Estimates from a network trained on simulations for materials that may not exist (not simulated directly).

[ML-r2SCAN on a learned potential's paths] LaMnNb2 (Cmcm, orthorhombic), Nb vacancy (V_Nb) diffusion, path: the easiest: barrier height for migration = 1.0 eV
[ML-HSE06 on a learned potential's paths] Na2H4TeO6 (C2/c), H migration by the interstitial mechanism, charge: 2, path: the easiest: barrier height for migration = 0.4 eV
[ML-r2SCAN on a learned potential's paths] BiPt2AuF14 (P-1, triclinic), F vacancy (V_F) diffusion, ion charge: 2, path: the easiest: barrier height for migration = 0.7 eV
[ML-r2SCAN on a learned potential's paths] Hf39Al13Pd2Rh6 (P-1, triclinic), Al vacancy (V_Al) diffusion, path: the easiest: barrier height for migration = 2.0 eV
[ML-r2SCAN on a learned potential's paths] face-centered cubic elemental ruthenium, Ru vacancy (V_Ru) diffusion, path: the easiest: barrier height for migration = 2.0 eV
[ML-HSE06 on a learned potential's paths] C11H9NO4 (P-1, triclinic), diffusion of interstitial C, ion charge: 2, path: the easiest: barrier height for migration = 0.8 eV
[ML-r2SCAN on a learned potential's paths] Y3GdO6 (Ia-3, cubic), O vacancy (V_O) diffusion, ion charge: -2, path: the easiest: barrier height for migration = 0.9 eV
[ML-HSE06 on a learned potential's paths] CuAuO2 (R-3m, rhombohedral), diffusion of interstitial Cu, ion charge: 1, path: the easiest: barrier height for migration = 0.4 eV
[ML-r2SCAN on a learned potential's paths] Zn7BeIn8Al8O32 (Fmm2, orthorhombic), Zn vacancy (V_Zn) diffusion, ion charge: -1, path: the easiest: barrier height for migration = 1.2 eV
[ML-r2SCAN on a learned potential's paths] Ti2GaN (P6_3/mmc, hexagonal), Ti vacancy (V_Ti) diffusion, path: the easiest: barrier height for migration = 3.1 eV
[ML-r2SCAN on a learned potential's paths] ZnAu5P (P4/mmm, tetragonal), diffusion of interstitial Zn, path: the easiest: barrier height for migration = 0.5 eV
[ML-r2SCAN on a learned potential's paths] zinc orthosilicate-II, diffusion of interstitial Si, ion charge: 2, path: the easiest: barrier height for migration = 1.5 eV
[ML-HSE06 on a learned potential's paths] Ca4NdO(BO3)3 (Cm, monoclinic), Ca vacancy (V_Ca) diffusion, ion charge: 2, path: the easiest: barrier height for migration = 0.9 eV
[ML-r2SCAN on a learned potential's paths] Li2B3O2N2F (Cmc2_1, orthorhombic), diffusion of interstitial F, ion charge: -1, path: the easiest: barrier height for migration = 0.4 eV
[ML-HSE06 on a learned potential's paths] InSbSe3 (Pnma), In migration by the interstitial mechanism, charge: 3, path: the easiest: barrier height for migration = 0.5 eV
[ML-HSE06 on a learned potential's paths] Ga2CdSiTeSe3 (Cm, monoclinic), diffusion of interstitial Ga, ion charge: 1, path: the easiest: barrier height for migration = 0.6 eV
[ML-r2SCAN on a learned potential's paths] Li6AlSi (Pm-3m, cubic), Li vacancy (V_Li) diffusion, path: the easiest: barrier height for migration = 0.2 eV
[ML-r2SCAN+rVV10 on a learned potential's paths] dibismuth tritelluride (R-3m, rhombohedral), Te vacancy (V_Te) diffusion, ion charge: -2, path: the easiest: barrier height for migration = 1.2 eV
[ML-HSE06 on a learned potential's paths] cesium orthotitanate (P4_2/nmc, tetragonal), Ti vacancy (V_Ti) diffusion, ion charge: 2, path: the easiest: barrier height for migration = 1.7 eV
[ML-HSE06 on a learned potential's paths] AlCoSN (Fm-3m, cubic), Co vacancy (V_Co) diffusion, ion charge: 2, path: the easiest: barrier height for migration = 1.2 eV
[ML-r2SCAN+rVV10 on a learned potential's paths] AgAl3As2Se2 (P-4m2, tetragonal), Ag vacancy (V_Ag) diffusion, ion charge: 1, path: the easiest: barrier height for migration = 0.5 eV
[ML-r2SCAN on a learned potential's paths] BiS (Fm-3m), S migration by the vacancy mechanism, path: the easiest: barrier height for migration = 0.8 eV
[ML-r2SCAN on a learned potential's paths] CrCoB3 (Cmcm, orthorhombic), Co vacancy (V_Co) diffusion, path: the easiest: barrier height for migration = 2.8 eV
[ML-r2SCAN on a learned potential's paths] Tb5Si3B (P6_3/mcm, hexagonal), Si vacancy (V_Si) diffusion, path: the easiest: barrier height for migration = 1.8 eV